Estimates only: a machine-learned model predicted what each named method would give, and no value below is a calculation or measurement. Some random noise has been added.

Here the work of separation after relaxation for a film of Sn(100) on Ta-terminated Ta₂N(0001) with S at 1.08 monolayer coverage at the interface (remark: this method has passed no lab check, and failed one on pairs that react) is given by estimated r²SCAN+rVV10 as 0.7 J/m2.
The value we adopt for the estimated r²SCAN+rVV10 work of separation (relaxed separated slabs minus the joined interface, per unit area, with the impurity on its preferred side) of a film of Co(0001) on CaF₂(111) with 1.0e15 atoms/cm² of C at the interface (remark: this method failed a lab check: a work of adhesion's change between two substrates) is 0.5 J/m2.
Result for an overlayer of Cu(001) on ZrO2-terminated BaZrO₃(001) with 5.7 Cl atoms per square nanometre at the buried interface (remark: this method failed a lab check: a work of adhesion's change between two substrates), estimated r²SCAN+rVV10 level, relaxed work of adhesion: 0.7 J/m2.
Within the estimated r²SCAN+rVV10 approximation, the interfacial work of separation (both surfaces relaxed, impurity retained by the one that binds it more strongly) for the Ru(0001)/baddeleyite-type ZrO₂(1̄11) stack with Cl at 6.8 atoms per nm² between the layers (remark: this method failed a lab check: a work of adhesion's change between two substrates) takes the value about 0.46 J/m2.
The estimated r²SCAN+rVV10 value of the separation energy per unit area (after relaxation, impurity kept on the side that minimizes the energy) for a film of Ta(110) on C-terminated Ti₃AlC(111) with 0.21 ML of Cl at the interface (remark: this method has passed no lab check, and failed one on pairs that react) is 3.2 J/m2.
If you need the work of separation (relaxed separated slabs minus the joined interface, per unit area, with the impurity on its preferred side) for the Sr(111)/Ta-terminated Ta₂N(101̄1) stack with B at a dose of 1.4e15 cm^-2 between the layers (remark: not checked against measurements), estimated r²SCAN gives 2.18 J/m2.
The table lists the estimated r²SCAN work of separation (relaxed, with the impurity staying on whichever surface gives the lower energy) for an overlayer of CoAl(110) on Ta-terminated tungsten carbide-type TaN(101̄1) with 1.1e15 C atoms per square centimetre at the buried interface (remark: not checked against measurements) as 3.3 J/m2.
Estimated r²SCAN+rVV10 work of separation for Pt(001) bonded to Pd-terminated PdCoO₂(0001) with 0.36 ML of Cl in between (remark: this method has passed no lab check, and failed one on pairs that react): about 0.96 J/m2.
Evaluating the work of separation after relaxation for the V(110)/TeO₂(101) stack with Cl impurities at 8.1e14 cm⁻² between the layers (remark: this method failed a lab check: a work of adhesion's change between two substrates) with estimated r²SCAN+rVV10 gives 1.9 J/m2.
The estimated r²SCAN number for the work of separation (relaxed separated slabs minus the joined interface, per unit area, with the impurity on its preferred side) of a film of Ta(110) on Ti-terminated Ti₂AlN(0001) with S at 0.90 monolayer coverage at the interface (remark: not checked against measurements) is 2.36 J/m2.
The estimated r²SCAN+rVV10 functional places the relaxed work of separation (impurity left on the energetically preferred surface) for the Sb(0001)-on-Re-terminated ReB₂(0001) interface carrying F at a coverage of 0.71 ML (remark: this method has passed no lab check, and failed one on pairs that react) at 1.19 J/m2.
The work of separation (relaxed separated slabs minus the joined interface, per unit area, with the impurity on its preferred side) that estimated r²SCAN assigns to an overlayer of NiAl(110) on CoSi(001) with S impurities at 1.1e15 cm⁻² at the buried interface (remark: not checked against measurements) is 0.8 J/m2.
The short answer is that the estimated r²SCAN film-substrate work of separation (including relaxation, with the impurity remaining on the surface where it is more stable) for YVO₄(110) covered first with a sheet density of 6.3e14 H atoms per cm² and then with Ru(0001) (remark: not checked against measurements) is 0.67 J/m2.
The predicted relaxed separation work (lower of the values for leaving the impurity on the film or on the substrate) for Al(001) in contact with TaSi₂(0001) across an interface containing 12.2 atoms/nm² of F (remark: not checked against measurements), using estimated r²SCAN, is about 0.8 J/m2.
Within estimated r²SCAN+rVV10, the interfacial work of separation (both surfaces relaxed, impurity retained by the one that binds it more strongly) for polar orthorhombic hafnia-type ZrO₂(210) covered first with an amount of H equivalent to 1/4 ML and then with Pd(111) (remark: this method failed a lab check: a work of adhesion's change between two substrates) comes to 1.17 J/m2.
The estimated r²SCAN functional places the work of separation (relaxed separated slabs minus the joined interface, per unit area, with the impurity on its preferred side) for Cd(0001) on polar orthorhombic hafnia-type HfO₂(110) with 6.8e14 Cl atoms per square centimetre between them (remark: not checked against measurements) at about 0.8 J/m2.
Result for Ir(111) on YF₃(111) with 7.6e14 atoms/cm² of Si between them (remark: not checked against measurements), estimated r²SCAN level, relaxed separation energy per unit area: 0.5 J/m2.
Applied to W(110) on YF₃(001) with 1.4e15 F atoms per square centimetre trapped beneath the film (remark: not checked against measurements), estimated r²SCAN gives the interfacial work of separation as 0.27 J/m2.
